# A fitted model's guesses for real and hypothetical materials (not simulated directly)

ML-r2SCAN+rVV10 gives orthorhombic As2Ca2Cd (Cmc21) a zero-point vibrational energy (ZPVE) of 27 meV/atom.
ML-DFT-r2SCAN predicts that monoclinic Ca5NiW (Cc) has an energy of the lowest non-ferromagnetic order relative to the ferromagnetic state of -4 meV per magnetic atom.
ML-r2SCAN+U gives triclinic Ca2Mn3O8 (P-1) (at 300 kelvin) a median speed of heat-carrying phonons of 4.0 km s⁻¹.
ML-r2SCAN+U gives a neutral O vacancy defect (VO) in hexagonal CF2O3PSr (P63/m) a vacancy-induced change in total magnetic moment of 0.00 μ_B.